# Surrogate-model predictions

Q: What does ML-r2SCAN+rVV10 give for a BaNbO$_{3}$(110) [Pm-3m]/CdTe(110) [F-43m] stack, lattice match 2 (remark: this method failed a lab check)?
A: The interface separation energy is 0.72 J m-2.

Task: estimate the ML-r2SCAN+rVV10 result for a PbSe(100) [Fm-3m]/NiSb$_{2}$(101) [Pnnm] stack (remark: this method failed a lab check).
Answer: interface separation energy 0.61 J m-2

Task: estimate the ML-r2SCAN+rVV10 result for a SrSn$_{2}$As$_{2}$(0001) [R-3m]/Ho(0001) [P6$_{3}$/mmc] stack (remark: this method failed a lab check).
Answer: interface separation energy 1.64 J m-2

Q: What does ML-r2SCAN+rVV10 give for a NaCl(100) [Fm-3m]/CuAlSe$_{2}$(101) [I-42d] stack (remark: this method failed a lab check)?
A: The interface separation energy is 0.25 J m-2.